Machine-learning estimates, not calculations

Q: What does surrogate HSE06 hybrid DFT give for the Re_Hf–Fe_Zr center in HfZrO4 (hafnium zirconate) (space group Pc, #7) (ordered arrangement of the alloy atoms) (remark: shallow levels aren't counted)?
A: The ε(+3/+4) − Ev is 0.32 eV.

Task: estimate the ML-predicted HSE06 hybrid DFT result for the Ge_Si–B_Zr center in ZrSiO4 (zirconium orthosilicate) (space group I4_1/amd, #141).
Answer: binding energy of the complex ((B_Zr–Ge_Si)⁻³ formed from B_Zr⁻¹ + Ge_Si⁻², energy released on pairing) 0.65 eV